Machine-learning estimates, not calculations

According to surrogate r²SCAN+rVV10, PbFCl-type BaHCl(001) grown on rock-salt KH(110) has a work of separation of 0.24 J/m². At the surrogate r²SCAN+rVV10 level, cubic TbHg(100) grown on trigonal Ho2O2Se(01-11) (remark: this method failed a lab check: work of separation) shows a work of separation of 2.02 J/m². According to surrogate r²SCAN+rVV10, tetragonal BiOBr(001) grown on α-NdB3O6(10-1) has a work of separation of 0.32 J/m². According to surrogate r²SCAN+rVV10, tetragonal YB4(100) grown on orthorhombic BaTiO3(010) (remark: this method failed a lab check: work of separation) has a work of separation of 1.13 J/m². According to surrogate r²SCAN+rVV10, Pm-3m TiIr3(100) on P63/mmc WS2(0001) (remark: this method failed a lab check: work of separation) has a work of separation of 1.78 J/m². At the surrogate r²SCAN+rVV10 level, B2 PrMg(100) grown on fcc Al(100) shows a work of separation of 2.33 J/m². At the surrogate r²SCAN+rVV10 level, Re(0001) bonded to NbSi2(11−21) (remark: this method has passed no lab check, and failed one on pairs that react) shows a work of separation of 4.77 J/m². At the surrogate r²SCAN+rVV10 level, tetragonal Pd4Se(001) grown on antifluorite Na2Te(110) (remark: this method failed a lab check: work of separation) shows a work of separation of 1.28 J/m².